Task: estimate the ML-HSE06, on the structure from r2SCAN+U result for trigonal CsGd$_{3}$Cu$_{3}$Ag$_{2}$O$_{9}$ (space group No. 144).
Answer: high-frequency dielectric constant 4.6

Task: estimate the ML-r2SCAN meta-GGA result for trigonal Ba$_{6}$PtN (barium platinum nitride) (space group No. 162).
Answer: ρ(300 K) 71 uOhm cm

Q: What does ML-DD-r2SCANH with spin-orbit coupling give for tetragonal Na$_{2}$BeSiS$_{4}$ (space group No. 82)?
A: The estimated VBM–CBM gap is 5.6 eV.

Q: What does ML-r2SCAN meta-GGA give for orthorhombic Ga$_{10}$Mg$_{3}$Ge$_{3}$ (gallium magnesium germanide) (space group No. 42)?
A: The bulk modulus B$_{0}$ is 59 GPa.

Task: estimate the ML-HSE06 hybrid DFT result for tetragonal NaLi$_{2}$CuH$_{4}$ (sodium lithium copper hydride) (space group No. 121).
Answer: estimated VBM–CBM gap 3.3 eV

Q: What does ML-r2SCAN meta-GGA give for amorphous Ga49Sr44Ta7 oxynitride with 14% N (remark: a learned potential made the glass)?
A: The formation energy E$_{f}$ is -2.4 eV per atom.

Q: What does ML-r2SCAN+rVV10 with HSE06 band edges give for P41212 SiO2(100) on P-3m1 Ge2Sb2Te5(0001)?
A: The hole barrier from the film into the substrate is -3.8 eV.

Q: What does ML-r2SCAN meta-GGA give for the crystalline Sc–a-Al$_{2}$O$_{3}$ interface (remark: a learned potential made the glass)?
A: The unrelaxed interfacial separation energy per unit area is 4.7 J/m^2.

Task: estimate the ML-r2SCAN with HSE06's shift result for amorphous Ta70Zr17Y13 oxide (remark: a learned potential made the glass; this method failed a lab check).
Answer: estimated Tauc-plot optical bandgap 4.8 eV

Task: estimate the ML-r2SCAN+rVV10 result for glassy Si–Y–O–N (37.3 at.% Si, 1.2 at.% Y, 32 at.% O and 29.5 at.% N) (remark: a learned potential made the glass).
Answer: density 2.8 g/cm^3

Task: estimate the ML-DFT (PBEsol) result for the (112) surface of Lu3Te (space group Cmcm).
Answer: surface energy 1.0 J/m^2

Task: estimate the ML-r2SCAN+rVV10 result for Ga$_{2}$AsP (100) [zincblende (110)] covered by AgCl (110) (remark: this method failed a lab check).
Answer: work of separation 1.2 J/m^2

Task: estimate the ML model of the study of adsorption in HSE06+D4 (starting from r2SCAN's structures) result for the (10$\bar{1}$2) facet of trigonal PbMgCl$_{6}$ (lead magnesium chloride) (space group No. 163).
Answer: HSE06+D4 adsorption energy of hydrogen -0.7 eV

Q: What does ML-r2SCAN with HSE06 band edges give for a lithium-on-cadmium substitution in tetragonal AgCuCdSiSe$_{4}$ (space group No. 82) (remark: further charges may be stable)?
A: The (+/0) defect level above the top of the valence band is 0.0 eV.

Task: estimate the ML-HSE06 hybrid DFT result for Si vacancy in SrSi2O2N2 (space group Pbcn) (remark: further charges may be stable).
Answer: (+/0) defect level above the top of the valence band 1.9 eV

Task: estimate the ML-r2SCAN meta-GGA result for tetragonal NbY$_{2}$CSb (space group No. 123).
Answer: E$_{form}$ -0.7 eV per atom

Q: What does ML-HSE06 hybrid DFT give for the (101) surface of ZnBi2Te4 (space group I-4) (from the bulk band edges)?
A: The ionization energy is 5.3 eV.

Q: What does ML-r2SCAN meta-GGA give for glassy La–Sn–O (25.1 at.% La, 12.4 at.% Sn and 62.5 at.% O) (remark: a learned potential made the glass)?
A: The total dielectric constant (electronic + ionic) is 22.

Q: What does ML-r2SCAN+rVV10 with HSE06 band edges give for the Re (0001)/ML arsenene junction (remark: this method failed a lab check)?
A: The E$_{c}$ − E$_{F}$ at the interface is 0.7 eV.

Task: estimate the ML model of a dielectric-dependent hybrid + SOC result for the β-(In$_{x}$Ga$_{1-x}$)$_{2}$O$_{3}$ (x = 0.25)–β-AlIn$_{x}$Ga$_{1-x}$O$_{3}$ (x = 0.5) heterointerface, strained to β-In$_{0.25}$Ga$_{1.75}$O$_{3}$ (010) (remark: this method failed a lab check).
Answer: hole barrier from the first layer into the second layer 0.1 eV

Task: estimate the ML model of a dielectric-dependent hybrid + SOC result for YScO3/SrSnO3 on PrScO3(001) (remark: this method failed a lab check).
Answer: electron barrier from the first layer into the second layer -2.9 eV

Task: estimate the ML-r2SCAN+rVV10 result for tetragonal intermetallic Zr$_{2}$FePdBi$_{2}$ (space group No. 122) (temperature: 300).
Answer: average lattice thermal conductivity κ$_{L}$ at 300 K without isotope scattering (Boltzmann transport equation, r2SCAN) 8 W m-1 K-1

Task: estimate the ML-r2SCAN meta-GGA result for glassy La–Si–O–N (22 at.% La, 17.3 at.% Si, 47.4 at.% O and 13.4 at.% N) (remark: a learned potential made the glass).
Answer: total dielectric constant (electronic + ionic) 18

Task: estimate the ML-r2SCAN meta-GGA result for monoclinic Zr$_{4}$AlC$_{2}$N$_{17}$ (space group No. 14).
Answer: modulus of rigidity 35 GPa

Task: estimate the ML-r2SCAN+rVV10 result for cubic ZnS (100) covered by FeRh (100) (remark: this method failed a lab check).
Answer: work of separation 2.3 J/m^2

Q: What does ML-r2SCAN+rVV10 give for a neutral vanadium vacancy in monoclinic VCrS$_{4}$ (vanadium chromium sulfide) (space group No. 12) (at the V-rich extreme)?
A: The E$_{f}$ is 5.5 eV.

Task: estimate the ML-HSE06 hybrid DFT result for monoclinic U$_{2}$SnS$_{4}$ (uranium tin sulfide) (space group No. 12).
Answer: estimated VBM–CBM gap 0.2 eV

Q: What does ML-r2SCAN meta-GGA give for aluminum dissolved at low concentration in Ag?
A: The E$_{sol}$ relative to the pure solute element is -0.2 eV.

Q: What does an ML model of the study of a defect (r2SCAN, against HSE06's band edges) give for the nitrogen interstitial in monoclinic ZnGeSiO$_{5}$ (space group No. 15) (remark: further charges may be stable)?
A: The defect formation enthalpy at mid-gap E$_{F}$ under the growth conditions most favourable to the defect is 5.7 eV.

Task: estimate the ML-r2SCAN+rVV10 result for orthorhombic Ga$_{2}$SiSe (space group No. 33) (temperature: 300).
Answer: average lattice thermal conductivity κ$_{L}$ at 300 K without isotope scattering (Boltzmann transport equation, r2SCAN) 10 W m-1 K-1

Q: What does ML-r2SCAN+rVV10 with HSE06 band edges give for a BAsO$_{4}$ (100)/Ba$_{3}$As$_{2}$O$_{8}$ (01$\bar{1}$2) heterostructure?
A: The hole barrier from the film into the substrate is -2.5 eV.

Q: What does an ML model of a dielectric-dependent hybrid + SOC give for the CaSnO$_{3}$–Ba$_{0.5}$Ca$_{0.5}$Hf$_{0.5}$Ti$_{0.5}$O$_{3}$ heterointerface, strained to KNbO$_{3}$ (001) (remark: this method failed a lab check)?
A: The hole barrier from the first layer into the second layer is -0.6 eV.